- P63/mmc AuSn(0001) on P-3m1 Bi2O3(0001): ML-r2SCAN+rVV10 with HSE06 band edges (remark: this method failed a lab check) electron barrier -0.18 eV
- Ta5B6 (111) (Cmmm)/zinc germanium arsenide (110) (I-42d) interface: ML-r2SCAN+rVV10 with HSE06 band edges (remark: this method failed a lab check) electron barrier 0.44 eV
- I4/mcm Ta2B(101) on I-42d CdSiAs2(101): ML-r2SCAN+rVV10 with HSE06 band edges (remark: this method failed a lab check) electron barrier 0.74 eV
- scandium monosilicide (010) (Cmcm)/germanium telluride (100) (Fm-3m) interface: ML-r2SCAN+rVV10 with HSE06 band edges (remark: this method failed a lab check) electron barrier 0.19 eV
- zirconium (10-10) (P6_3/mmc)/copper gallium sulfide (101) (I-42d) interface: ML-r2SCAN+rVV10 with HSE06 band edges (remark: this method failed a lab check) electron barrier 0.88 eV
- P63/mmc Nb4AlC3(0001) on P63/mmc K3Bi(0001): ML-r2SCAN+rVV10 with HSE06 band edges (remark: this method failed a lab check) electron barrier -0.30 eV
- scandium dodecaboride (100) (Fm-3m)/InGaP2 (112) (P-4m2) [zincblende (110)] interface: ML-r2SCAN+rVV10 with HSE06 band edges (remark: this method failed a lab check) electron barrier 0.79 eV
- YGe3 (001) (Cmcm)/La3TaO7 (001) (Cmcm) interface, coincidence cell 2: ML-r2SCAN+rVV10 with HSE06 band edges (remark: this method failed a lab check) electron barrier 1.39 eV
- P63/mmc C(0001) on Fm-3m CaF2(111): ML-r2SCAN+rVV10 with HSE06 band edges (remark: this method failed a lab check) electron barrier 4.27 eV
- I4/mmm Pa(110) on F-43m ZnS(100): ML-r2SCAN+rVV10 with HSE06 band edges (remark: this method failed a lab check) electron barrier 1.47 eV
- tantalum hemicarbide (10-10) (P-3m1)/Ca2ZnBi2 (010) (Ibam) interface: ML-r2SCAN+rVV10 with HSE06 band edges (remark: this method failed a lab check) electron barrier 0.26 eV
- platinum diselenide (0001) (P-3m1)/gadolinium aluminate (001) (Pnma) interface: ML-r2SCAN+rVV10 with HSE06 band edges (remark: this method failed a lab check; 4f levels left out) electron barrier 4.30 eV
- iron (110) (Im-3m)/tungsten diselenide (0001) (P6_3/mmc) interface: ML-r2SCAN+rVV10 with HSE06 band edges (remark: this method failed a lab check) electron barrier 0.61 eV
- hafnium nitride (100) (Fm-3m)/lithium iodide (100) (Fm-3m) interface: ML-r2SCAN+rVV10 with HSE06 band edges (remark: this method failed a lab check) electron barrier 0.97 eV
- copper (111) (Fm-3m)/tin monosulfide (100) (Pnma) interface: ML-r2SCAN+rVV10 with HSE06 band edges (remark: this method failed a lab check) electron barrier 0.41 eV
- Y3Ge4 (001) (Cmcm)/AlGaN2 (100) (Pmc2_1) [wurtzite (11-20)] interface: ML-r2SCAN+rVV10 with HSE06 band edges (remark: this method failed a lab check) electron barrier 1.86 eV
- HfIr3 (110) (Pm-3m)/silver bromide (100) (Fm-3m) interface: ML-r2SCAN+rVV10 with HSE06 band edges (remark: this method failed a lab check) electron barrier 0.86 eV
- Pm-3m HoRh(110) on P4/nmm BiOCl(001): ML-r2SCAN+rVV10 with HSE06 band edges (remark: this method failed a lab check; 4f levels left out) electron barrier -0.37 eV
- platinum diselenide (0001) (P-3m1)/yttrium orthoaluminate (001) (Pnma) interface: ML-r2SCAN+rVV10 with HSE06 band edges (remark: this method failed a lab check) electron barrier 4.71 eV
- diplatinum silicide (112) (I4/mmm)/sodium pentasulfide (001) (Pnma) interface: ML-r2SCAN+rVV10 with HSE06 band edges (remark: this method failed a lab check) electron barrier 1.67 eV
- C2/m TaAs2(10-1) on P-3m1 SrMg2N2(10-11), fit 2: ML-r2SCAN+rVV10 with HSE06 band edges (remark: this method failed a lab check) electron barrier 2.26 eV
- Pnma Ni3B(010) on R-3m Sb2Te2Se(0001): ML-r2SCAN+rVV10 with HSE06 band edges (remark: this method failed a lab check) electron barrier -0.14 eV
- P21/m Ir4Si5(001) on P4/mmm TlAlF4(001): ML-r2SCAN+rVV10 with HSE06 band edges (remark: this method failed a lab check) electron barrier 1.75 eV
- molybdenum ditelluride (001) (P2_1/m)/zinc oxide (0001)A (P6_3mc) interface: ML-r2SCAN+rVV10 with HSE06 band edges (remark: this method failed a lab check) electron barrier 0.20 eV